| formula | method | unrelaxed work of separation [J/m²] |
|---|---|---|
| ML arsenene on a Cd (0001) electrode | ML-r2SCAN+rVV10 | 0.44 |
| ML ZrS3 on a Cu (111) electrode | ML-r2SCAN+rVV10 | 1.50 |
| ML GaTe on a Fe (110) electrode | ML-r2SCAN+rVV10 | 1.20 |
| ML WSSe (S side down) on an Au (111) electrode | ML-r2SCAN+rVV10 | 0.59 |
| monolayer SnS on Pd(100) | ML-r2SCAN+rVV10 | 2.48 |
| ML ZrS3 on a Tl (0001) electrode | ML-r2SCAN+rVV10 | 0.48 |
| ML HfSe2 on a Mg (10-10) electrode | ML-r2SCAN+rVV10 | 0.64 |
| ML InSe on a RuO2 (110) electrode | ML-r2SCAN+rVV10 | 0.35 |